Machine-learning estimates, not calculations

formula, theory, remark, W_sep [J m⁻²]
Fm-3m Co(111) on Pm-3m TiRu(100), estimated r²SCAN+rVV10, -, 4.8
Nb₂B₃ (010)/tetragonal molybdenum dioxide (100) interface, estimated r²SCAN+rVV10, -, 3.1
MgPd (111)/sodium yttrium sulfide (0001) interface, estimated r²SCAN+rVV10, this method failed a lab check: work of separation, 0.8
tungsten monoboride (112)/YGe₃ (010) interface, estimated r²SCAN+rVV10, -, 2.9
indium arsenide (111)A/indium phosphide (111)B interface, estimated r²SCAN+rVV10, -, 2.2
Ru₂Si (100)/lead (111) interface, estimated r²SCAN+rVV10, -, 2.7
Zr₃AlN (010)/dimolybdenum nitride (101) interface, estimated r²SCAN+rVV10, -, 4.7
Pt3Sn(111) on N-ended Ta2N(0001) (ε-Fe2N structure), estimated r²SCAN+rVV10, "this method has passed no lab check, and failed one on pairs that react", 2.3
P63/mmc Ti2GaN(0001) on Pnma BaI2(001), estimated r²SCAN+rVV10, this method failed a lab check: work of separation, 0.9
YNi₂ (110)/Ti₃O (10-11) interface, estimated r²SCAN+rVV10, -, 3.7
Fm-3m YH2(111) on Fm-3m K2SiF6(111), estimated r²SCAN+rVV10, this method failed a lab check: work of separation, 0.2
R-3m B13C2(01-15) on P63/mmc Os(0001), estimated r²SCAN+rVV10, -, 4.4
NbAu₂ (11-20)/AlB2-type yttrium disilicide (10-11) interface, estimated r²SCAN+rVV10, -, 2.7
platinum manganese (110)/strontium pyroniobate (010) interface, estimated r²SCAN+rVV10, this method failed a lab check: work of separation, 1.1
copper monotelluride (001)/silver aluminum sulfide (110) interface, estimated r²SCAN+rVV10, this method failed a lab check: work of separation, 0.2
film of platinum (111) on VSi-terminated trivanadium silicide (001) (A15 type), estimated r²SCAN+rVV10, "this method has passed no lab check, and failed one on pairs that react", 5.4
titanium trialuminide (001)/zirconium trialuminide (001) interface, estimated r²SCAN+rVV10, -, 4.2
Fd-3m LaNi2(100) on I-4 ZnGa2S4(100), estimated r²SCAN+rVV10, this method failed a lab check: work of separation, 2
I4/m Nb5Te4(110) on Pm-3m HoHg(100), estimated r²SCAN+rVV10, -, 1.9
gold (111)/barium metaniobate (010) interface, estimated r²SCAN+rVV10, this method failed a lab check: work of separation, 0.5
Pm-3m NbO(100) on P6/mmm YSi2(10-11), estimated r²SCAN+rVV10, -, 2.4
Yb₃Si₅ (10-11)/potassium trisulfide (100) interface, estimated r²SCAN+rVV10, this method failed a lab check: work of separation, 1.5
NbAu₂ (11-20)/rhodium monotelluride (10-10) interface, estimated r²SCAN+rVV10, -, 2.2
trivanadium silicide (111)/calcium iodide (0001) interface, estimated r²SCAN+rVV10, this method failed a lab check: work of separation, 0.4